Estimates for ideal, clean interfaces

According to estimated r2SCAN+rVV10, C2/m Nb6C5(11-1) on P6/mmm TiB2(0001) has a work of separation of 4.72 J/m².